{"compound": "amorphous titanium-tellurium-selenium (25 at.% Ti, 19 at.% Te and 56 at.% Se)", "method": "ML-r²SCAN+rVV10", "remark": "a learned potential made the glass", "formation energy relative to the pure elements [eV per atom]": -0.72}
{"compound": "Mg4Cd4SeS7", "space_group": "F-43m", "method": "ML-DFT-r2SCAN", "r2SCAN electronic dielectric constant": 4.67}